Read every value below as a machine-learned estimate of what the stated method would give, not as a calculation or measurement. Some random noise has been added.

System: Tl(0001) on β-gallia-type Ga2O3(100) with N impurities at 1.3e15 cm⁻² between them (remark: this method failed a lab check: a work of adhesion's change between two substrates); functional: estimated r2SCAN+rVV10; work of separation (relaxed, with the impurity staying on whichever surface gives the lower energy): 0.28 J/m2.
Modelling an extra C atom between lattice sites at the buried interface of Gd5Si3-covered Ge(111) (remark: an idealized interface) with estimated r2SCAN, one finds that the interface segregation energy is -3.4 eV.
The interstitial binding energy (relative to the existing neutral cluster and a distant neutral interstitial, positive if bound) obtained with estimated HSE06 for a dopant-vacancy complex of composition Sn4V in Si (Fd-3m) after capturing one N atom in an interstitial position is 2.8 eV.
The estimated r2SCAN+rVV10 relaxed film-substrate work of separation for Ti-ended Ti5Si3(0001) (Mn5Si3 structure) covered first with Zr at an areal density of 2.1 nm^-2 and then with W(110) (remark: this method has passed no lab check, and failed one on pairs that react) is 3.6 J/m².
Evaluating the binding energy (cost of moving the two defects far apart, all species neutral) for a pair of adjacent defects in Sc2O3 comprising one Se atom in place of a host O atom and Au substituting for Sc with estimated HSE06 gives 1.3 eV.
Modelling Cr(110) on C-ended WC(0001) (tungsten carbide structure) with Zr at 0.83 monolayer coverage trapped beneath the film (remark: not checked against measurements) with estimated r2SCAN, one finds that the impurity-modified work of separation is 4.9 J/m².
The value we adopt for the estimated r2SCAN relaxed work of separation (impurity left on the energetically preferred surface) of polar orthorhombic hafnia-type ZrO2(100) coated with Nb(110), with a sheet density of 6.5e14 N atoms per cm² at the boundary (remark: not checked against measurements) is about 2.0 J/m².
Applied to a single Cr interstitial in the interfacial region of LaZn4/Si(001) (remark: an idealized interface), estimated r2SCAN gives the best-site segregation energy (interface minus semiconductor interior) as -2.43 eV.
Turning to a single Cr interstitial directly beside a single Zn interstitial in germanium, the estimated HSE06 pair binding strength (energy by which the neutral pair lies below its separate neutral constituents) amounts to 0.98 eV.
For a system consisting of an extra Pt atom between lattice sites bound to a vacancy decorated with three Bi on adjacent substitutional sites in Si (remark: all defects neutral), the estimated HSE06 incremental interstitial binding energy is 1.14 eV.
For C at a site normally held by Si at the plane of contact between NiGe and SiGe(001) (remark: an idealized interface), the solute segregation energy (energy with the dopant at its preferred interface site less that with it in the semiconductor) expected from estimated r2SCAN is 0.5 eV.
Estimated HSE06 puts the pairwise binding energy for a single Cl interstitial taken up by the V_O defect in La2O3 (remark: all defects neutral) at 6.7 eV.
Estimated defect binding energy (pair and separate parts all uncharged, positive means bound) for B at an interstitial site and a single Au interstitial on neighbouring sites in SiGe, ordered as zinc blende (the real alloy is random) (estimated HSE06): 1.27 eV.
The short answer is that the estimated HSE06 pair binding strength (energy by which the neutral pair lies below its separate neutral constituents) for a defect pair in bulk 2H-WS2 with the Bi_S substitutional defect next to an extra Zr atom between lattice sites is about 0.91 eV.
Within the estimated HSE06 approximation, the neutral-pair binding energy for substitutional Fe on the Mo site and the vanadium adatom side by side in monolayer MoSe2 takes the value 3.28 eV.
Evaluating the relaxed interfacial work of separation for Nb2O5(110) (B-type pentoxide structure) coated with Ir(111), with Si at a dose of 8.2e14 cm^-2 at the boundary (remark: not checked against measurements) with estimated r2SCAN gives 1.51 J/m2.
When an interface holding 6.4e14 S atoms per square centimetre between Ca(111) and ScB2(10-11) (aluminium diboride structure) (remark: not checked against measurements) is treated with estimated r2SCAN, the relaxed interfacial work of separation is 1.5 J/m².
Question: For a single Sr atom replacing C paired with a single Ru atom replacing C at nearest-neighbour distance in C, what is the binding energy (neutral pair relative to its separate neutral parts, positive if bound) in estimated HSE06? Answer: about 0.36 eV.
